# Estimates from a network trained on simulations for real and hypothetical materials (not simulated directly)

When the cubic TiN(100)/cubic BAs(110) contact is calculated with ML-r²SCAN+rVV10 with HSE06 band edges (remark: this method failed a lab check), the electron barrier is 1.34 eV.

We ran ML-r²SCAN+rVV10 with HSE06 band edges on Fm-3m Pt(100) on F-43m ScPdSb(100) (remark: this method failed a lab check) and found that its electron barrier is 0.56 eV.